Surrogate-model predictions

Cmcm ZrSi2(021) on Fm-3m Li2Te(111) by estimated r²SCAN+rVV10 (remark: this method failed a lab check: work of separation) => ideal work of separation (W_sep) 0.46 J/m^2
Fm-3m Fe3Si(100) on Fm-3m Co2MnSi(111) by estimated r²SCAN+rVV10 => ideal work of separation (W_sep) 4.85 J/m^2
P4/mbm V3B2 (100) grown on Cmcm InVO4 (011) by estimated r²SCAN+rVV10 (remark: this method failed a lab check: work of separation) => ideal work of separation (W_sep) 3.05 J/m^2
P-62m Pd2Si (10-10) grown on Fd-3m TiW (110) [bcc (110)] by estimated r²SCAN+rVV10 => ideal work of separation (W_sep) 4.32 J/m^2
NiAl(110) on MoN-ended MoN(11−20) (δ-MoN structure) by estimated r²SCAN+rVV10 (remark: this method has passed no lab check, and failed one on pairs that react) => separation work 2.8 J/m^2
P-43m Cu3VS4 (110) grown on P-43m Cu3TaS4 (110) by estimated r²SCAN+rVV10 => ideal work of separation (W_sep) 1.46 J/m^2
P4/mmm FeNi(101) on P6422 TaSi2(10-10) by estimated r²SCAN+rVV10 => ideal work of separation (W_sep) 3.96 J/m^2
Fm-3m Ir (100) grown on Pm-3m Ni3Si (111) by estimated r²SCAN+rVV10 => ideal work of separation (W_sep) 5.02 J/m^2
Fd-3m YRh2 (100) grown on P21/m HfSe3 (001) by estimated r²SCAN+rVV10 (remark: this method failed a lab check: work of separation) => ideal work of separation (W_sep) 1.77 J/m^2
P3121 GaPO4 (0001) grown on Fd-3m Ge (100) by estimated r²SCAN+rVV10 => ideal work of separation (W_sep) 1.29 J/m^2
Fd-3m SrPd2 (111) grown on P-3m1 Ta2C (01-11) by estimated r²SCAN+rVV10 => ideal work of separation (W_sep) 2.3 J/m^2
Cu(001) on N-ended Ti3AlN(111) (antiperovskite structure) by estimated r²SCAN+rVV10 (remark: this method has passed no lab check, and failed one on pairs that react) => separation work 2.84 J/m^2